The numbers that follow are not calculations or measurements: all are machine-learned estimates of what the specified method would give. Some random noise has been added.

Evaluating the segregation energy per atom (most stable interface position minus a position inside the semiconductor) for amorphous Sc0.8Y0.2O1.5 on Si(001) with one Na atom in an interstitial position at the interface (remark: an idealized interface; a learned potential made the glass) with ML-predicted r2SCAN gives about -2.8 eV.
As for an interface between Y2C and Si(001) containing Ni at an interstitial site (remark: an idealized interface), the bulk-to-interface transfer energy (dopant energy at the best interface site minus that in the semiconductor) with ML-predicted r2SCAN comes out at -2.22 eV.
The ML-predicted r2SCAN number for the bulk-to-interface transfer energy (dopant energy at the best interface site minus that in the semiconductor) of B at an interstitial site at an interface site in the CoSi/SiGe(110) stack (remark: an idealized interface) is about -3.4 eV.
According to ML-predicted r2SCAN, the dopant segregation energy for S at an interstitial site at the Si(110) face beneath a layer of Pt2Si (ThH2 type) (remark: an idealized interface) equals -0.75 eV.
In the ML-predicted r2SCAN description of B occupying one Si site at the interface of RhIn (relaxed from COD 1539275) on Si(001) (remark: an idealized interface), the bulk-to-interface segregation energy is -0.8 eV.
Turning to Zn at a site normally held by Si at the interface between TaNi2Ga and Si(110) (remark: an idealized interface), the ML-predicted r2SCAN interfacial segregation energy (energy at the preferred interface site, taking the semiconductor interior as zero) amounts to -1.8 eV.
According to ML-predicted r2SCAN, the interfacial segregation energy for substitutional Bi on the Si site where BaGe meets Si(001) (remark: an idealized interface) equals -1.2 eV.
ML-predicted r2SCAN solute segregation energy (energy with the dopant at its preferred interface site less that with it in the semiconductor) for the Sc_i defect at the junction of ZrGe2 and Ge(110) (remark: an idealized interface): -2.4 eV.
In ML-predicted r2SCAN, the best-site segregation energy associated with an extra Zn atom between lattice sites at the interface between VN and Si(001) (remark: an idealized interface) is about -1.78 eV.
The ML-predicted r2SCAN value of the segregation energy per dopant atom for a substitutional Be atom located at the SiGe(001)/EuSi2 boundary (remark: an idealized interface) is -0.72 eV.
We consider an extra Zn atom between lattice sites at the plane of contact between TiAl2 and Si(111) (remark: an idealized interface), for which the ML-predicted r2SCAN bulk-to-interface segregation energy is about -1.63 eV.
With exchange and correlation described by ML-predicted r2SCAN, the minimum segregation energy (interface minus semiconductor interior, at the most favourable site) for a single Ga atom replacing Ge at the Ge(111) face beneath a layer of Zr (hcp) (remark: an idealized interface) is -0.4 eV.
With exchange and correlation described by ML-predicted r2SCAN, the segregation energy (final minus initial energy as the dopant leaves the semiconductor interior for the best interface site) for the Sc_i defect at the TaS2/Si(001) interface (remark: an idealized interface) is -4.9 eV.
